{"compound": "K2BeS2", "space_group": "P2_1/c, No. 14", "method": "ML-r2SCAN+rVV10", "crystal binding energy relative to isolated atoms [eV/atom]": 3.68}
{"compound": "BiBS3", "space_group": "C2/m", "method": "ML-r2SCAN", "crystal binding energy relative to isolated atoms [eV/atom]": 3.86}
{"compound": "TiPd2RuPt2Rh2", "space_group": "P3m1", "method": "ML-r2SCAN", "crystal binding energy relative to isolated atoms [eV/atom]": 5.53}
{"compound": "Sc11Ge4P3", "space_group": "C2/c, No. 15", "method": "ML-r2SCAN", "crystal binding energy relative to isolated atoms [eV/atom]": 4.97}
{"compound": "CoSn15Te16", "space_group": "Fmm2, No. 42", "method": "ML-r2SCAN+rVV10", "crystal binding energy relative to isolated atoms [eV/atom]": 3.27}
{"compound": "Pd7Bi2Se2", "space_group": "C2/m, No. 12", "method": "ML-r2SCAN", "crystal binding energy relative to isolated atoms [eV/atom]": 3.70}
{"compound": "Li2ClF", "space_group": "Pmc2_1, No. 26", "method": "ML-r2SCAN+rVV10", "crystal binding energy relative to isolated atoms [eV/atom]": 3.92}
{"compound": "LaRh5P3", "space_group": "Cmcm, No. 63", "method": "ML-r2SCAN", "crystal binding energy relative to isolated atoms [eV/atom]": 5.59}